Surrogate-model predictions

| Crystal | Symmetry | Case | Functional | Remark | Result |
|---|---|---|---|---|---|
| diamond cubic elemental silicon | Fd-3m | defect pair of Co in an interstitial position and the Si self-interstitial (Co<sub>i</sub>–Si<sub>i</sub>) | ML-HSE06 hybrid DFT | - | binding energy (positive if they attract) (Co_i(+1) + Si_i(0) → Co_i–Si_i(+1)) 1.04 eV |
| CuAu-I ordered In<sub>0.5</sub>Ga<sub>0.5</sub>As | P-4m2 | defect pair of a Cl-on-As substitution and a Ta-on-Ga substitution (ClAs–TaGa), an ordered alloy | ML-estimated HSE06 hybrid DFT | shallow levels aren't counted | transition level above valence band (+1/0) 0.6 eV |
| α-quartz SiO2 | P3221 | B on Si's site next to a vacancy of Si | estimated HSE06 hybrid DFT | - | binding energy (positive if they attract) (Fermi level at mid-gap) 0.84 eV |
| wurtzite gallium(III) nitride | - | defect pair of a P-on-N substitution and a Ti-on-Ga substitution (PN–TiGa) | ML-predicted HSE06 hybrid DFT | - | binding energy (positive if they attract) (between neutral defects) 0.19 eV |